Machine-learning estimates, not calculations

Task: estimate the surrogate r2SCAN result for interstitial carbon diffusion in cubic ZnTe (F-43m) (zinc-blende, q = 0).
Answer: migration barrier 0.62 eV

Task: estimate the ML-r2SCAN result for Re migration by the interstitial mechanism in MoS2 (P63/mmc) (bulk 2H, charge 0).
Answer: migration barrier 1.37 eV

Task: estimate the ML-r2SCAN result for interstitial chlorine diffusion in cubic MgO (Fm-3m) (rock-salt, q = +3).
Answer: migration barrier 1.39 eV

Q: What does ML-predicted r2SCAN give for interstitial oxygen diffusion in cubic SiGe (F-43m) (ordered zinc-blende, q = -2)?
A: The migration barrier is 1.67 eV.

Q: What does estimated HSE06 give for Be migration by the vacancy mechanism in BAs (F-43m) (zinc-blende, on B's site, paired with a vacancy of B, charge 0)?
A: The migration barrier is 3.71 eV.

Q: What does surrogate HSE06 give for interstitial manganese diffusion in tetragonal GeO2 (P42/mnm) (rutile, q = +2)?
A: The migration barrier is 0.56 eV.

Q: What does ML-r2SCAN give for Zn migration by the vacancy mechanism in NiSi2 (Fm-3m) (fluorite-type, on Si's site, paired with a vacancy of Si)?
A: The migration barrier is 1.79 eV.

Task: estimate the ML-predicted HSE06 result for Ti migration by the interstitial mechanism in ZnS (F-43m) (zinc-blende, charge +2).
Answer: migration barrier 1.31 eV

Task: estimate the surrogate r2SCAN result for interstitial boron diffusion in orthorhombic Si2N2O (Cmc21) (orthorhombic, q = 0).
Answer: migration barrier 1.82 eV

Q: What does ML-r2SCAN give for interstitial phosphorus diffusion in cubic ZnSe (F-43m) (zinc-blende, q = -1)?
A: The migration barrier is 0.84 eV.

Q: What does surrogate HSE06 give for Sb migration by the interstitial mechanism in CaF2 (Fm-3m) (fluorite-type, charge +3)?
A: The migration barrier is 2.09 eV.

Task: estimate the ML-estimated HSE06 result for vacancy-mediated nitrogen diffusion on the oxygen sublattice in monoclinic HfO2 (P21/c) (monoclinic, q = -1).
Answer: migration barrier 3.2 eV

Q: What does ML-r2SCAN give for vacancy-mediated oxygen diffusion on the silicon sublattice in hexagonal SiC (P63mc) (4H, q = -2)?
A: The migration barrier is 6.33 eV.

Task: estimate the estimated HSE06 result for interstitial nitrogen diffusion in cubic In2O3 (Ia-3) (bixbyite, q = +1).
Answer: migration barrier 2.13 eV

Task: estimate the ML-predicted r2SCAN result for Sn migration by the interstitial mechanism in YF3 (Pnma) (orthorhombic, charge 0).
Answer: migration barrier 0.74 eV

Task: estimate the ML-r2SCAN result for interstitial silicon diffusion in cubic C (Fd-3m) (diamond-cubic, q = +2).
Answer: migration barrier 2.56 eV